| Formula | Theory | Remark | Total dielectric constant (electronic + ionic) |
|---|---|---|---|
| amorphous Hf69N31 oxide | ML-r2SCAN | a learned potential made the glass | 17.0 |
| non-crystalline GeTeSe (atomic ratio Ge:Te:Se = 64:13:23) | ML-r2SCAN | a learned potential made the glass | 24.0 |
| amorphous Sn71Sb29 oxide | ML-r2SCAN | a learned potential made the glass | 14.6 |
| amorphous Ge4Se96 | ML-r2SCAN | a learned potential made the glass | 8.0 |
| non-crystalline GeSbSe (atomic ratio Ge:Sb:Se = 3:52:45) | ML-r2SCAN | a learned potential made the glass | 32.1 |
| amorphous Al50La23Na18Ti9 oxide | ML-r2SCAN | a learned potential made the glass | 12.6 |
| amorphous Co59Bi20Si14Zr7 oxide | ML-r2SCAN | a learned potential made the glass | 15.1 |
| amorphous Zn81In19 oxide | ML-r2SCAN | a learned potential made the glass | 13.1 |